Estimates, from a fitted model

Columns: ML-estimated refractive index; ML-estimated atomic volume [Å³]; ML-estimated characteristic Debye temperature [K]; ML-estimated band gap [eV]; ML-estimated total thermal conductivity [W/(m K)]
Pb₅I₆Se₂: 3.21, 36.4, 117, 1.92, 0.37
Li2CaS2O8: 1.54, 12.16, 447, 8.14, 1.7
NaAlLi₀.₂H₁.₈CO₅: 1.54, 9.82, 536, 6.78, 1.8
Tl₂SeCl₆ (Fm-3m): 2.17, 27.0, 148, 2.49, 0.56
Rb₂Zn₂S₃O₁₂: 1.57, 14.54, 319, 6.37, 1.4
TiNaRb₂F₆ (Fm-3m): 1.43, 15.63, 332, 3.05, 1.4
NiSrNa₂P₂O₈: 1.64, 11.92, 502, 4.49, 2.4
La2MgPdO6: 2.29, 12.28, 428, 1.92, 3.5
MoLi₂O₆H₄: 1.62, 10.95, 354, 4.48, 1.8
YbOBiSe₂ (P4/nmm): 3.14, 22.2, 190, 0.65, 1.0
K5Y4Sn4O16F (I-4): 1.81, 15.30, 395, 4.45, 2.1
Zn2SO5: 1.68, 12.30, 372, 5.47, 2.4
Zn₄TaKO₇: 1.89, 13.24, 365, 3.49, 3.0
Ag₁₀Ge₂O₉: 2.36, 14.97, 185, 1.76, 1.1
Al₅La₃O₁₂: 1.87, 12.21, 576, 5.74, 6.8
MgH₁₂I₂O₆ (P321): 1.61, 12.55, 243, 4.70, 1.4
Ni2MoS4: 3.43, 15.61, 338, 0.47, 3.7
MgSr₃Ge₂O₈: 1.79, 13.57, 453, 5.38, 2.7
Sr2ZnGe4S11: 2.28, 23.2, 278, 3.05, 0.9
Gd₆TeO₁₂: 2.02, 14.01, 408, 4.57, 2.3
NaSc(SnO3)2: 1.95, 11.87, 541, 4.17, 5.3
Cr₆Ca₄TeO₁₂: 2.23, 12.76, 471, 2.22, 3.3
KSN: 1.85, 22.6, 233, 2.77, 1.8
Sr₃Rb₂Ge₅O₁₄: 1.68, 15.89, 371, 4.79, 2.0
Zn0.38Cd0.62O: 2.22, 12.62, 344, 2.84, 6.7
Cs2ZnF4: 1.49, 20.2, 204, 7.54, 1.0
IrTi₂Li₂O₄N₂: 2.86, 9.87, 508, 1.55, 4.0
Si₂P₂O: 2.58, 18.23, 448, 2.50, 11
MnNa₃PSeO₇: 1.61, 12.84, 399, 4.02, 1.4
Sr(BrO3)2: 1.69, 16.37, 257, 5.31, 1.6
Br₆Pb₄S: 2.57, 30.1, 123, 2.76, 0.38
B₃Te₃As (R3m): 3.32, 20.5, 288, 1.44, 11